ML-r²SCAN+rVV10 predicts that Nb₆C₅ (021) covered by cubic ZnS (110) has a shortest nearest-neighbor distance across the interface of 2.05 angstrom.
ML-r²SCAN+rVV10 gives ZnO (101̄0) covered by NaMgF₃ (001) a shortest nearest-neighbor distance across the interface of 1.99 angstrom.